Estimated by a model fitted to DFT

## silicon, Te at a site normally held by Si as a nearest neighbour of a single Cr interstitial
ML-predicted HSE06 results
remark: shallow levels aren't counted
(+2/+1) level measured from the valence band maximum: 0.47 eV

## 2H-WS2 [P63/mmc], substitutional fluorine on the sulfur sublattice paired with strontium on the tungsten site
ML-estimated HSE06 results
binding energy of the complex formed via F_S(+1) + Sr_W(0) → F_S–Sr_W(+1): 1.8 eV

## wurtzite AlN, nearest-neighbour configuration of Zr occupying one Al site and interstitial Ni
estimated HSE06 results
remark: shallow levels aren't counted
transition level above valence band (0/-1): 5.01 eV

## hexagonal GaN, Si on the N sublattice paired with Ti substituting for Ga at nearest-neighbour distance
estimated HSE06 results
binding energy of the pair in charge state +1: 0.35 eV

## ZB InP, 1NN complex of Ca occupying one In site with Cd occupying one In site
surrogate HSE06 results
remark: shallow levels aren't counted
ε(0/-1) above the valence band maximum: 0.1 eV

## alpha-quartz SiO2 [P3221], complex of Ca occupying one Si site and C at a site normally held by O at nearest-neighbour separation
ML-predicted HSE06 results
remark: shallow levels aren't counted
thermodynamic charge transition level (-3/-4) from the valence band: 6.95 eV

## zinc-blende CdTe, empty Cd lattice site next to the Cu_i defect
ML-predicted HSE06 results
defect-pair binding energy for v_Cd(-2) + Cu_i(+1) → v_Cd–Cu_i(-1): 0.96 eV

## wurtzite BeO, As_O-Y_Be pair
ML-predicted HSE06 results
charge-neutral pair binding energy: 6.12 eV

## C [Fd-3m], Na_i interstitial beside an extra, interstitial C atom
ML-predicted HSE06 results
remark: shallow levels aren't counted
ε(0/-1) measured down from the conduction band edge: 1.8 eV

## rock-salt TiC, Nb substituting C and migrating via a C vacancy
ML-estimated r2SCAN results
migration enthalpy: 4.99 eV

## 4H-SiC [P63mc], Ga_C-Co_i pair
ML-predicted HSE06 results
remark: shallow levels aren't counted
+1/0 thermodynamic level (from VBM): 1.31 eV

## HfZrO4 [Pc], indium in place of one hafnium atom next to silicon on the hafnium site, an ordered alloy
surrogate HSE06 results
stabilization energy of the pair in In_Hf(-1) + Si_Hf(0) → In_Hf–Si_Hf(-1): 0.35 eV

## bixbyite In2O3, Be_In-Hf_In complex
ML-predicted HSE06 results
association energy for Be_In(-1) + Hf_In(+1) → Be_In–Hf_In(0): 0.52 eV

## zinc-blende ZnS, Zn-site Nb with an adjacent Zn vacancy with charge 0
ML-predicted r2SCAN results
long-range migration barrier: 1.65 eV

## α-Al2O3, complex of the Ca_Al substitutional defect and substitutional Ta on the Al site at nearest-neighbour separation
ML-estimated HSE06 results
remark: shallow levels aren't counted
-1/-2 level, VBM-referenced: 7.67 eV

## monoclinic hafnium oxide, hafnium-site tungsten next to the vanadium interstitial
ML-estimated HSE06 results
binding energy of the complex for $\mathrm{W_{Hf}}^{••}$ + $\mathrm{vanadium_{i}}^{••}$ ⇌ ($\mathrm{W_{Hf}}$–$\mathrm{vanadium_{i}}$)$^{••••}$ (positive if bound): -0.63 eV

## zircon-type ZrSiO4, La on Zr's site next to Mo on Si's site
ML-estimated HSE06 results
stabilization energy of the pair in La_Zr(-1) + Mo_Si(0) → La_Zr–Mo_Si(-1): 0.24 eV

## germanium, Zn-on-Ge substitution in the first coordination shell of a single Ni interstitial
ML-predicted HSE06 results
remark: shallow levels aren't counted
(0/-1) level measured from the valence band maximum: 0.04 eV

## zinc-blende SiGe, Cu atom at an interstitial site beside a C_i interstitial, an ordered alloy
estimated HSE06 results
association energy for C_i(-1) + Cu_i(+1) → C_i–Cu_i(0): 1.13 eV

## rutile SnO2, Zr in place of one Sn atom beside a Ca atom occupying a Sn site
ML-predicted HSE06 results
pair binding energy (Ca_Sn(0) + Zr_Sn(0) → Ca_Sn–Zr_Sn(0)): 0.56 eV

## h-BN [P63/mmc], complex of Al replacing a B atom and an O atom occupying a N site
ML-estimated HSE06 results
remark: shallow levels aren't counted
0/-1 charge-state transition energy above the VBM: 3.9 eV

## bixbyite Y2O3, complex of lutetium substituting for yttrium and zirconium replacing an yttrium atom
ML-HSE06 results
remark: shallow levels aren't counted
+1/0 ionization level above the VBM: 5.09 eV

## ZrO2, Mn in interstitial configuration [+4], tetragonal
ML-r2SCAN results
migration barrier: 2.32 eV

## bulk 2H-MoS2, first-neighbour pair formed by As occupying one Mo site and Ga on the S sublattice
ML-estimated HSE06 results
energy gain upon As_Mo(0) + Ga_S(+1) → As_Mo–Ga_S(+1): 1.03 eV

## InGaZnO4 [P2/m], rhenium on the gallium site beside hafnium on the zinc site, an ordered alloy
ML-estimated HSE06 results
remark: shallow levels aren't counted
transition level above valence band (+4/+3): 1.7 eV

## wurtzite ZnO, complex of Fe on the Zn site and a Fe atom at an interstitial site
ML-estimated HSE06 results
remark: shallow levels aren't counted
+2/+1 level below the conduction band minimum: 1.12 eV

## cubic GaAs, Ti on the Ga sublattice immediately neighbouring Te on the As sublattice
ML-HSE06 results
remark: shallow levels aren't counted
energy of the +2/+1 transition below the conduction band bottom: 1.14 eV

## cubic GaP, O at a site normally held by P and a single Lu atom replacing Ga side by side
ML-predicted HSE06 results
binding energy (positive if they attract) (Fermi level at the conduction band's bottom): 1.05 eV

## rhombohedral perovskite LaAlO3, nearest-neighbor pair of a Sc_La substitution and Hf on the Al site
ML-predicted HSE06 results
remark: shallow levels aren't counted
ε(+2/+1) referenced to the valence band edge: 0.1 eV

## periclase (MgO), Zn_Mg substitutional defect and a single C atom replacing O side by side
surrogate HSE06 results
binding energy of the +4 complex: 1.18 eV

## hafnon, HfSiO4, F_O-Zr_Hf pair
ML-estimated HSE06 results
energy lowering upon pairing, F_O(-1) + Zr_Hf(0) → F_O–Zr_Hf(-1): 0.27 eV

## A-La2O3, C in place of one La atom next to a Zn atom occupying a La site
ML-estimated HSE06 results
stabilization energy of the pair in C_La(-4) + Zn_La(-1) → C_La–Zn_La(-5): 0.19 eV